Q: What does ML-DFT-r2SCAN give for Ca3SiH2 [Cmcm, orthorhombic]?
A: The hole effective mass m_p* is 0.77 m₀.

Q: What does ML-DFT-r2SCAN give for NaLiIrF6 [P-31c, trigonal]?
A: The hole effective mass m_p* is 19.8 m₀.